Machine-learning estimates, not calculations

monoclinic HfO2, substitutional aluminum impurity at the hafnium site paired with a substitutional sodium impurity at the hafnium site by ML-predicted HSE06 (remark: shallow levels aren't counted) => transition level above valence band (0/-1) 0.94 eV
α-quartz SiO2 in P3221, no. 154, substitutional rhenium impurity at the silicon site paired with interstitial oxygen by surrogate HSE06 (remark: shallow levels aren't counted) => transition level above valence band (0/-1) 4.33 eV
sapphire (Al2O3), substitutional hafnium impurity at the aluminum site paired with a substitutional lithium impurity at the aluminum site by surrogate HSE06 (remark: shallow levels aren't counted) => transition level above valence band (+2/+1) 0.26 eV
4H-SiC, substitutional aluminum impurity at the carbon site paired with a substitutional vanadium impurity at the silicon site by surrogate HSE06 (remark: shallow levels aren't counted) => transition level above valence band (-1/-2) 2.97 eV
baddeleyite (ZrO2), substitutional carbon impurity at the oxygen site paired with a substitutional selenium impurity at the oxygen site by ML-HSE06 (remark: shallow levels aren't counted) => transition level above valence band (+8/+6) 0.71 eV